Approximate values from a learned model for materials that may not exist (not first-principles results).

Fe5Ni5Si6 [Amm2]; ML-r2SCAN meta-GGA; T<sub>vis</sub> of a 10 nm film 24.6 %
Zr<sub>4</sub>Zn<sub>9</sub>GaCuRh [F-43m, cubic]; ML-r2SCAN meta-GGA; T<sub>vis</sub> of a 10 nm film 20.8 %
ScOsIrCu [Amm2, orthorhombic]; ML-r2SCAN meta-GGA; T<sub>vis</sub> of a 10 nm film 16.3 %
Au<sub>4</sub>GaGe<sub>12</sub> [Im-3, cubic]; ML-r2SCAN meta-GGA; T<sub>vis</sub> of a 10 nm film 12.3 %
Ca<sub>6</sub>MgGa<sub>5</sub> [Cmmm, orthorhombic]; ML-r2SCAN meta-GGA; T<sub>vis</sub> of a 10 nm film 32.7 %
Cu3MnS4 [P-43m]; ML-r2SCAN meta-GGA; T<sub>vis</sub> of a 10 nm film 62.2 %
Y<sub>2</sub>Au<sub>3</sub>RuAl<sub>4</sub> [I-4m2, tetragonal]; ML-r2SCAN meta-GGA; T<sub>vis</sub> of a 10 nm film 31.3 %
Zr<sub>3</sub>Ir<sub>4</sub>Ge<sub>4</sub> [Immm, orthorhombic]; ML-r2SCAN meta-GGA; T<sub>vis</sub> of a 10 nm film 21.4 %
Ag<sub>2</sub>SnIn [P4mm, tetragonal]; ML-r2SCAN meta-GGA; T<sub>vis</sub> of a 10 nm film 18.3 %
SiMn<sub>2</sub>Mo [P4/mmm, tetragonal]; ML-r2SCAN meta-GGA; T<sub>vis</sub> of a 10 nm film 16.2 %
La3Pt3In [Cmcm]; ML-r2SCAN meta-GGA; T<sub>vis</sub> of a 10 nm film 36.8 %
Ta<sub>4</sub>AlC<sub>3</sub> MAX phase; ML-r2SCAN meta-GGA; T<sub>vis</sub> of a 10 nm film 15.0 %
CuNiSe<sub>4</sub> [P2<sub>1</sub>/c, monoclinic]; ML-r2SCAN meta-GGA; T<sub>vis</sub> of a 10 nm film 30.8 %
ScAsSe [P4/nmm, tetragonal]; ML-r2SCAN meta-GGA; T<sub>vis</sub> of a 10 nm film 36.6 %
TiGa<sub>2</sub>Zn<sub>3</sub> [C2/m, monoclinic]; ML-r2SCAN meta-GGA; T<sub>vis</sub> of a 10 nm film 14.9 %
Zr3FrPtAuZn3 [P-6]; ML-r2SCAN meta-GGA; T<sub>vis</sub> of a 10 nm film 22.6 %
ScHfIrZn [Pca2<sub>1</sub>, orthorhombic]; ML-r2SCAN meta-GGA; T<sub>vis</sub> of a 10 nm film 29.3 %
Co<sub>4</sub>ZnSi<sub>5</sub> [P4/mmm, tetragonal]; ML-r2SCAN meta-GGA; T<sub>vis</sub> of a 10 nm film 26.9 %
Hf2TiSnIr [P4/mmm]; ML-r2SCAN meta-GGA; T<sub>vis</sub> of a 10 nm film 21.8 %
Sc<sub>2</sub>ZnIn<sub>27</sub>Co<sub>2</sub>Si<sub>4</sub> [P3m1, trigonal]; ML-r2SCAN meta-GGA; T<sub>vis</sub> of a 10 nm film 13.1 %
SnCuIn<sub>3</sub> [I4mm, tetragonal]; ML-r2SCAN meta-GGA; T<sub>vis</sub> of a 10 nm film 13.4 %
YOs<sub>2</sub> [Fd-3m, cubic]; ML-r2SCAN meta-GGA; T<sub>vis</sub> of a 10 nm film 12.7 %
NdMg<sub>2</sub>Sn<sub>2</sub>Pd<sub>2</sub> [P6<sub>3</sub>/mmc, hexagonal]; ML-r2SCAN meta-GGA; T<sub>vis</sub> of a 10 nm film 34.3 %
AgHf3S6 [Fm-3m]; ML-r2SCAN+rVV10; T<sub>vis</sub> of a 10 nm film 63.7 %
Ni<sub>15</sub>AlSb<sub>4</sub> [P4/mmm, tetragonal]; ML-r2SCAN meta-GGA; T<sub>vis</sub> of a 10 nm film 25.9 %
La<sub>2</sub>Ta<sub>2</sub>TiFe [P4/nmm, tetragonal]; ML-r2SCAN meta-GGA; T<sub>vis</sub> of a 10 nm film 18.8 %
Sc<sub>2</sub>Zr<sub>2</sub>Ge [Immm, orthorhombic]; ML-r2SCAN meta-GGA; T<sub>vis</sub> of a 10 nm film 24.2 %
La<sub>2</sub>AgZn<sub>3</sub>Al<sub>4</sub> [P-4m2, tetragonal]; ML-r2SCAN meta-GGA; T<sub>vis</sub> of a 10 nm film 20.3 %
Hf<sub>2</sub>Ti<sub>2</sub>V<sub>3</sub>B<sub>8</sub>N<sub>2</sub> [C2/m, monoclinic]; ML-r2SCAN meta-GGA; T<sub>vis</sub> of a 10 nm film 23.4 %
YPd<sub>5</sub>Mn<sub>2</sub> [I4/mmm, tetragonal]; ML-r2SCAN meta-GGA; T<sub>vis</sub> of a 10 nm film 19.1 %
Sr<sub>10</sub>Mn<sub>6</sub>Ni<sub>9</sub>Sb<sub>5</sub> [R-3m, rhombohedral]; ML-r2SCAN meta-GGA; T<sub>vis</sub> of a 10 nm film 34.2 %
CaSiGe [C2/m, monoclinic]; ML-r2SCAN meta-GGA; T<sub>vis</sub> of a 10 nm film 25.7 %